Output of a DFT surrogate for real and hypothetical materials

Task: estimate the ML-r2SCAN+rVV10 result for tetragonal K₂ZnI₄ (dipotassium tetraiodozincate) (space group I4/mmm, No. 139).
Answer: hole mass 1.11 m_e